{"formula": "Pm-3m NdZn(100)/I4_1/amd TiO2(101) stack", "xc": "ML-r2SCAN+rVV10 with HSE06 band edges", "remark": "this method failed a lab check; 4f levels left out", "electron Schottky barrier [eV]": 0.0}
{"formula": "P6_3/mmc Ti2AlC(0001)/Pnna GeAsSe(001) stack", "xc": "ML-r2SCAN+rVV10 with HSE06 band edges", "remark": "this method failed a lab check", "electron Schottky barrier [eV]": 1.3}